Estimates from a network trained on simulations for materials that may not exist:

Task: estimate the ML-DFT-r2SCAN result for Ba6Zn3Fe4Au2 [P-3m1, no. 164].
Answer: resistivity ρ at 300 K 107 uOhm cm

Task: estimate the ML-DFT-r2SCAN result for LaMgNi4 [F-43m, no. 216].
Answer: resistivity ρ at 300 K 24.7 uOhm cm

Q: What does ML-DFT-r2SCAN give for ZrNi8Au3 [R3m, no. 160]?
A: The resistivity ρ at 300 K is 20.1 uOhm cm.

Q: What does ML-DFT-PBEsol give for PtCu4 [I4/m]?
A: The resistivity ρ at 300 K is 3.06 uOhm cm.

Q: What does ML-PBEsol + SOC give for Ho2ReH6 [Fm-3m, no. 225]?
A: The resistivity ρ at 300 K is 35.1 uOhm cm.

Q: What does ML-DFT-r2SCAN give for ordered Sn0.5Ge0.5S [Pmm2, no. 25]?
A: The resistivity ρ at 300 K is 59 uOhm cm.

Task: estimate the ML-DFT-r2SCAN result for Sc12MoC7 [R-3, no. 148].
Answer: resistivity ρ at 300 K 84 uOhm cm

Task: estimate the ML-DFT-r2SCAN result for CdNiS [P42/mmc, no. 131].
Answer: resistivity ρ at 300 K 42.2 uOhm cm

Q: What does ML-DFT-r2SCAN give for Sc2CuSi [Amm2]?
A: The resistivity ρ at 300 K is 53 uOhm cm.

Task: estimate the ML-DFT-r2SCAN result for Sr5Mo3O12 [P21/c, no. 14].
Answer: resistivity ρ at 300 K 71 uOhm cm

Task: estimate the ML-DFT-r2SCAN result for SrZnSi [P63/mmc, no. 194].
Answer: resistivity ρ at 300 K 69 uOhm cm

Q: What does ML-PBEsol + SOC give for Sb [Cmce]?
A: The resistivity ρ at 300 K is 49 uOhm cm.

Q: What does ML-DFT-r2SCAN give for Cu3ZnTe4 [R-3, no. 148]?
A: The resistivity ρ at 300 K is 52 uOhm cm.

Task: estimate the ML-DFT-r2SCAN result for ScHfZnGa3Ge10 [P4mm].
Answer: resistivity ρ at 300 K 27.4 uOhm cm

Q: What does ML-PBEsol + SOC give for TaW7 [P4/mmm]?
A: The resistivity ρ at 300 K is 5.5 uOhm cm.

Q: What does ML-DFT-r2SCAN give for NdZrN2 [R-3m, no. 166]?
A: The resistivity ρ at 300 K is 18.4 uOhm cm.